Learned estimates of DFT results (not calculations)

With ML-r2SCAN, we obtain for Nb and Ag on each other's sites in AgNbO2F2 (space group P-4m2) (charge: 0) a formation energy of a close antisite pair of 4.75 eV. With ML-r2SCAN, we obtain for the (Ta_Ni + Ni_Ta) defect complex in hexagonal NiTa3S6 (space group P6322, No. 182) (charge: 0) a formation energy of a close antisite pair of 2.33 eV. With ML-r2SCAN, we obtain for the (Cu_Sn + Sn_Cu) defect complex in tetragonal HoCuSn2 (space group P4/nmm, No. 129) (charge: 0) a formation energy of a close antisite pair of 1.54 eV. Calculations on the (La_Co + Co_La) defect complex in tetragonal LaCoN3 (space group P4bm, No. 100) (charge: 0) with ML-r2SCAN yield a formation energy of a close antisite pair of 4.70 eV. With ML-r2SCAN, we obtain for the (Au_Ca + Ca_Au) defect complex in orthorhombic Ca4Au3In (space group Pmm2, No. 25) (charge: 0) a formation energy of a close antisite pair of 1.92 eV. With ML-r2SCAN, we obtain for the (Ir_Ni + Ni_Ir) defect complex in tetragonal Sc5Ni2Ir (space group I4/mcm, No. 140) (charge: 0) a formation energy of a close antisite pair of 0.27 eV. Calculations on Ge and Zr on each other's sites in ZrGe (space group P213) (charge: 0) with ML-r2SCAN yield a formation energy of a close antisite pair of 3.93 eV. Calculations on the (Mn_Al + Al_Mn) defect complex in tetragonal Mn2Al5 (space group P4/mbm, No. 127) (charge: 0) with ML-r2SCAN yield a formation energy of a close antisite pair of 1.01 eV. Calculations on the (Zr_In + In_Zr) defect complex in tetragonal Zr5InSb2 (space group I4/mcm, No. 140) (charge: 0) with ML-r2SCAN yield a formation energy of a close antisite pair of 1.96 eV. Calculations on Mg and Na on each other's sites in Na10Mg2AlSnP9 (space group Amm2) (charge: 0) with ML-r2SCAN yield a formation energy of a close antisite pair of 0.59 eV. Calculations on Se and Ba on each other's sites in BaSe (space group Pnma) (charge: 0) with ML-r²SCAN+rVV10 yield a formation energy of a close antisite pair of 6.93 eV. With ML-r2SCAN, we obtain for Sr and Sc on each other's sites in Sr6Sc2In2Sb7As (space group C2/m) (charge: 0) a formation energy of a close antisite pair of 1.12 eV. With ML-r2SCAN, we obtain for the (Fe_B + B_Fe) defect complex in monoclinic Fe4B3 (space group C2/c, No. 15) (charge: 0) a formation energy of a close antisite pair of 2.40 eV. With ML-r²SCAN+rVV10, we obtain for the (Ge_Sc + Sc_Ge) defect complex in orthorhombic CsScGeS4 (space group I222, No. 23) (charge: 0) a formation energy of a close antisite pair of 1.59 eV. With ML-r2SCAN, we obtain for the (Ag_Cu + Cu_Ag) defect complex in tetragonal ScCu2Ag (space group P4/mmm, No. 123) (charge: 0) a formation energy of a close antisite pair of -0.04 eV. With ML-r2SCAN, we obtain for the (As_Ga + Ga_As) defect complex in hexagonal GaAs7O19 (space group P-6c2, No. 188) (charge: 0) a formation energy of a close antisite pair of 1.48 eV.